Estimates, from a fitted model

For each compound: ML-estimated index n; ML-estimated thermal conductivity [W/(m K)]
B2S2O7: 1.62, 9.3
CoH8N2F4: 1.47, 2.21
S2SrTeW: 2.97, 1.62
Cs2Se0.05S0.95O4 [Pnma]: 1.55, 0.85
Sm2Te3O9: 2.08, 1.40
TaAu3S4: 2.62, 1.52
SrY2BeO5: 1.94, 2.44
Ag6GeO4(SeO4) [I41/amd]: 2.12, 1.17
MnH2 (manganese dihydride): 2.45, 13.4
Ce2Fe4Mo3O18: 2.16, 2.56
RbTe2N3O12: 1.74, 1.53
Na6Ge2Pt3Br26: 1.98, 0.56
CsCd0.6Hg0.4Cl3: 1.80, 0.80
CoCu(SiO3)2: 1.81, 4.35
CaAgSn3N5: 2.78, 5.3
Fe1.955P0.027O2.1S0.9: 2.56, 3.70
Na3LaB2S6: 2.10, 1.11
SrHfGe2O7: 1.78, 2.55
KSrF3: 1.38, 3.16
Na2Mg2Cr3O12: 1.90, 3.06
ScNi2O3F: 1.99, 5.8
Mg0.71Cd0.29F2 [Fm-3m]: 1.41, 5.4
TeH8Br6N2: 1.99, 0.83
Ag3PS3: 2.61, 0.370
MgTa2(H4O3)6: 1.61, 1.42
VZnCuHO5 [Pnma]: 2.03, 2.07
Ce4N2O3: 2.53, 2.51
Dy2IrZnO6: 1.50, 3.04
NiH4(BrO)2: 1.77, 2.07
Al2Be3Ge6O18: 1.66, 7.6
Ti0.98Y0.02O2: 2.57, 5.9
H2Se (selane): 1.84, 4.19